formula & symmetry & theory & predicted bandgap energy [eV] \\
\hline
Ag4 Be4 K2 O8 Se3 Sn2 & C2/m & ML-HSE06+D3 & 1.78 \\
Ag5 Ba6 Ca1 P4 & R-3m & ML-HSE06 hybrid DFT & 0.00 \\
Co3 In3 Li4 Na2 O8 S4 & R-3m & ML-GW (G0W0 from r²SCAN) & 2.09 \\
H2 K3 O6 Re1 & R3m & ML-HSE06 hybrid DFT & 4.87 \\
Ag3 O4 Sb1 & P-3m1 & ML-HSE06 hybrid DFT & 0.79 \\
K2 Mg1 Se2 & Ibam & ML-HSE06 hybrid DFT & 3.36 \\
B1 Na1 P2 Rb2 & C2/m & ML-HSE06 hybrid DFT & 2.57 \\
Ba8 O24 Sb4 Zr3 & R3m & ML-G0W0 from HSE06 with spin-orbit coupling & 5.94 \\
BaYMnSe4 & P-1 & ML-HSE06 hybrid DFT & 0.79 \\
Br2 O10 Pb1 Sn3 W1 & P-6c2 & ML-HSE06 hybrid DFT & 1.96 \\
Ba1 Bi4 Ge2 Pd1 Se9 & Pbca & ML-HSE06 hybrid DFT & 1.15 \\
C₃₂H₃₀N₄O₄ & P-1 & ML-HSE06 hybrid DFT & 3.06 \\
LiBeN2H5F4 & Pna21 & ML-HSE06 hybrid DFT & 7.81 \\
Be1 Cd2 Hg1 Te4 & I-42m & ML-G0W0 with spin-orbit coupling & 1.55 \\
As1 In1 O6 Si1 & P-1 & ML-HSE06 hybrid DFT & 4.39 \\
F3 O2 Rb1 W1 & C2/c & ML-HSE06 hybrid DFT & 5.71 \\
Cs2 Ge2 Li1 Nb1 Rb1 Te7 & P1 & ML-HSE06 hybrid DFT & 1.26 \\
Hg1 O2 Pb1 Tl2 & P2₁/m & ML-HSE06 hybrid DFT & 0.91 \\
H40 S2 Se30 & P-1 & ML-HSE06 hybrid DFT & 2.62 \\
F9 Na3 Pb1 Zn2 & P-3m1 & ML-HSE06 hybrid DFT & 5.53 \\
Ba5 Cd1 O13 Sc3 & P6₃/m & ML-HSE06 hybrid DFT & 0.18 \\
RbKAs & R-3m & ML-GW (G0W0 from HSE06) & 1.09 \\
Na1 Se2 Y1 & Pca2₁ & ML-HSE06 hybrid DFT & 2.74 \\
ZnMnGe2O6 & P21/c & ML-HSE06 hybrid DFT & 2.70 \\